ML-r²SCAN predicts that cubic Zn4P6N12Se (I-43m, cubic) has a mean polar LO phonon energy of 83 meV. ML-r²SCAN predicts that triclinic nickel tin fluoride (NiSnF4) (P-1, triclinic) has a mean polar LO phonon energy of 37 meV. ML-r2SCAN+rVV10 and r2SCAN gives ScMgAsS (P3m1) a mean polar LO phonon energy of 42 meV. ML-r²SCAN gives monoclinic Ca3As3N7 (P2/c, monoclinic) a mean polar LO phonon energy of 47 meV.